{"formula": "Ba2Fe3O8", "sg": "P-1", "xc": "ML-DFT-HSE06", "clamped-ion dielectric permittivity ε(∞)": 5.19}
{"formula": "monoclinic KNaTlF5", "sg": "C2/c", "xc": "ML-r2SCAN and HSE06", "clamped-ion dielectric permittivity ε(∞)": 2.01}